Values estimated by a neural network for real and hypothetical materials (not simulated directly).

Compound, Symmetry, Method, Bulk modulus B0 [GPa]
CaLa5Zn6, Cmmm, ML-r2SCAN, 46.2